Machine-learning estimates, not calculations

ML-estimated hybrid DFT (HSE06) gives the (V_Mg + K_Mg) complex in MgO (remark: shallow levels aren't counted) an E(+1/0) - E_VBM of 0.76 eV.